Machine-learning estimates, not calculations

Crystal  Theory  Remark  Separation work [J m-2]
Pm-3n V3Ge(111) on R-3m Ba3V2O8(0001)  surrogate r2SCAN+rVV10  this method failed a lab check: work of separation  1.04
cubic TaN(100)/anti-K2NiF4-type Ca4Bi2O(001) interface  surrogate r2SCAN+rVV10  this method failed a lab check: work of separation  0.97
R-3m PtCoO2(01-12) on P21/m TaS3(10-2)  surrogate r2SCAN+rVV10  -  0.72
I4/mmm In(001) on Pnma PdSi(101)  surrogate r2SCAN+rVV10  -  1.83
tetragonal Mo2N(101)/hexagonal YSi2(10-11) interface  surrogate r2SCAN+rVV10  -  3.89
γ-Ni(100)/monoclinic Cu6Sn5(100) interface  surrogate r2SCAN+rVV10  -  3.18
orthorhombic PdSi(101)/tetragonal Zr2Ni(211) interface  surrogate r2SCAN+rVV10  -  3.63
CrB-type NiB(010)/delafossite PtCoO2(0001) interface  surrogate r2SCAN+rVV10  -  4.53
face-centered cubic Pt(111)/cubic GaP(111)B interface  surrogate r2SCAN+rVV10  this method failed a lab check: work of separation  3.1
hexagonal Co(0001)/orthorhombic CuSe2(010) interface  surrogate r2SCAN+rVV10  -  2.16
1T-PtTe2(0001)/3C-Ag(111) interface  surrogate r2SCAN+rVV10  -  1.08
tetragonal Zr5Te4(110)/cubic SiGe(110) interface  surrogate r2SCAN+rVV10  this method failed a lab check: work of separation  1.17
hexagonal YSi2(10-11)/orthorhombic LaRhO3(001) interface  surrogate r2SCAN+rVV10  this method failed a lab check: work of separation  2.79
P-3m1 SiTe2(0001) on P42/mnm MgF2(110)  surrogate r2SCAN+rVV10  this method failed a lab check: work of separation  0.21
cubic TmAu(110)/rhombohedral Ni3Se2(01-12) interface  surrogate r2SCAN+rVV10  -  2.27
Fm-3m NdTe(100) on Pm-3m SrTiO3(100)  surrogate r2SCAN+rVV10  this method failed a lab check: work of separation  1.16
tetragonal TaAs(001)/orthorhombic Sr2PdO3(001) interface  surrogate r2SCAN+rVV10  this method failed a lab check: work of separation  2.17
hexagonal Co(10-11)/orthorhombic Ca2SnO4(010) interface  surrogate r2SCAN+rVV10  this method failed a lab check: work of separation  2.23
cubic ScAl3(110)/cubic PbF2(110) interface  surrogate r2SCAN+rVV10  this method failed a lab check: work of separation  1.65
bct In(101)/tetragonal WSi2(110) interface  surrogate r2SCAN+rVV10  -  1.85
P-3m1 SrMg2Sb2(0001) on P42/mnm MgF2(101)  surrogate r2SCAN+rVV10  -  0.59
Fm-3m Co2FeAl(110) on C2/m Pt3Si(11-1)  surrogate r2SCAN+rVV10  -  4
orthorhombic LaGaO3(001)/rhombohedral NdAlO3(10-14) interface  surrogate r2SCAN+rVV10  -  3.21
Pm-3m SrHg(110) on R-3m RbHoS2(0001)  surrogate r2SCAN+rVV10  this method failed a lab check: work of separation  0.29